Estimates for ideal, clean interfaces

Ce(001) in contact with B-terminated aluminium diboride-type MgB2(10−14) / surrogate r²SCAN+rVV10 (remark: this method has passed no lab check, and failed one on pairs that react) / work of separation: 2.65 J/m²
Tl(0001) on TiO2-ended BaTiO3(001) (cubic perovskite structure) / surrogate r²SCAN+rVV10 (remark: this method failed a lab check: a work of adhesion's change between two substrates) / work of separation: 0.72 J/m²
P6_3/mmc TiSe(10-10)/P-31c Ti6O(10-10) stack / surrogate r²SCAN+rVV10 / work of separation: 2.69 J/m²
P6_3/mmc Re(10-10)/R-3m TlBiS2(10-14) stack / surrogate r²SCAN+rVV10 (remark: this method failed a lab check: work of separation) / work of separation: 2.42 J/m²